Estimates from a network trained on simulations for materials that may not exist.

## PdCo in Fd-3m
ML-PBEsol results
room-temperature resistivity: 3.0 μΩ cm

## PrIr3P in Pm-3m
ML-r2SCAN results
room-temperature resistivity: 35 μΩ cm

## Ca6Mg7Zn4Cd7 in Pm
ML-PBEsol results
room-temperature resistivity: 27 μΩ cm

## TiV2Fe in F-43m
ML-PBEsol with spin–orbit coupling results
room-temperature resistivity: 28 μΩ cm

## BaNi2P2 in I4/mmm
ML-r2SCAN results
room-temperature resistivity: 33 μΩ cm

## PaFe2Ge2 in I4/mmm
ML-r2SCAN results
room-temperature resistivity: 37 μΩ cm

## PtIn5 in I4/mcm
ML-PBEsol results
room-temperature resistivity: 22 μΩ cm

## V2CoC5Se2 in P-3m1
ML-r2SCAN results
room-temperature resistivity: 37 μΩ cm

## Ag3InS4 in I-42m
ML-r2SCAN results
room-temperature resistivity: 70 μΩ cm

## PrNi7 in C2/m
ML-r2SCAN results
room-temperature resistivity: 17 μΩ cm

## TiV3 in Fm-3m
ML-PBEsol with spin–orbit coupling results
room-temperature resistivity: 57 μΩ cm

## Zr3RuC in P4/mmm
ML-PBEsol with spin–orbit coupling results
room-temperature resistivity: 32 μΩ cm